Cu₅O₁₀Ta₂ (P2₁/c, no. 14) by ML-HSE06, on the structure from r2SCAN+U -> high-frequency dielectric constant 4.72
AgO₈Sb₃ (C2/c, no. 15) by ML-DFT-HSE06 -> high-frequency dielectric constant 3.94
AcO₆PuSc (P1̄, no. 2) by ML-DFT-HSE06 -> high-frequency dielectric constant 4.29
BaLa₂Se₄ (I4̄2d, no. 122) by ML-r2SCAN and r2SCAN+rVV10 -> high-frequency dielectric constant 7.36
Ca₃LiS₃Si (I4̄3m, no. 217) by ML-DFT-r2SCAN -> high-frequency dielectric constant 5.49
Ag₄S₂Sc₃Se₆Tb (P6̄m2, no. 187) by ML-DFT-r2SCAN -> high-frequency dielectric constant 8.6
ordered MgGeAs₀.₅P₁.₅ (C2, no. 5) by ML-r2SCANh -> high-frequency dielectric constant 8.3
CoHf₂O₅ (Cmcm, no. 63) by ML-DFT-HSE06 -> high-frequency dielectric constant 3.77